Machine-learning estimates, not calculations

crystal	functional	remark	work of separation [J/m2]
Rh(001) bonded to Bi2O3(−101) (bismite type)	ML-estimated r2SCAN+rVV10	this method failed a lab check: a work of adhesion's change between two substrates	1.5
film of Nb3Ge(100) on Ti2GaN(0001)	ML-estimated r2SCAN+rVV10	-	4.4
film of CoSi2(110) on Ti2InN(0001)	ML-estimated r2SCAN+rVV10	-	4.8
film of CuAu(110) on Ta2N(0001)	ML-estimated r2SCAN+rVV10	-	4.4
F-43m VFeSb(110) on F-43m CuI(110)	ML-estimated r2SCAN+rVV10	-	1.6
La(111) bonded to Ta2O5(111) (B-type pentoxide type)	ML-estimated r2SCAN+rVV10	this method failed a lab check: a work of adhesion's change between two substrates	2
P-3m1 TiSe2(0001) on P-421m AgYTe2(100)	ML-estimated r2SCAN+rVV10	this method failed a lab check: work of separation	0.2
film of Mg(0001) on LaMg(111)	ML-estimated r2SCAN+rVV10	-	1.4
film of LaSn3(110) on Mg2Sn(110)	ML-estimated r2SCAN+rVV10	this method failed a lab check: work of separation	1.3
film of TbN(100) on NaAlF4(010)	ML-estimated r2SCAN+rVV10	-	0.7
Sr(001) bonded to ZnTiO3(0001) (ilmenite type)	ML-estimated r2SCAN+rVV10	this method failed a lab check: a work of adhesion's change between two substrates	1.9
film of YB2(11-20) on trigonal Si3N4(10-10)	ML-estimated r2SCAN+rVV10	this method failed a lab check: work of separation	2.9
I41/amd ScVO4(100) on R-3m KDyS2(0001)	ML-estimated r2SCAN+rVV10	-	0.3
film of NbPd3(112) on MnAl(201)	ML-estimated r2SCAN+rVV10	-	3.6
film of LaPb3(100) on AlAsO4(01-12)	ML-estimated r2SCAN+rVV10	this method failed a lab check: work of separation	2
Im-3m Mo(100) on P21/m V2O5(001)	ML-estimated r2SCAN+rVV10	this method failed a lab check: work of separation	2.9